Estimates for ideal, clean interfaces

When hafnium(0001) bonded to Al-ended vanadium aluminum carbide (0001) is calculated with ML-r2SCAN+rVV10 (remark: this method has passed no lab check, and failed one on pairs that react), the work of separation is 3.6 J/m².
When the fcc gold(100)/orthorhombic Fe3Al2Si4(010) interface is calculated with ML-r2SCAN+rVV10, the work of separation is 3.2 J/m².
We ran ML-r2SCAN+rVV10 on the bcc vanadium(110)/trigonal titanium ditelluride (0001) interface and found that its work of separation is 2 J/m².
When Fd-3m Ti2C(111) on Pbcn W2C(101) is calculated with ML-r2SCAN+rVV10, the work of separation is 5.1 J/m².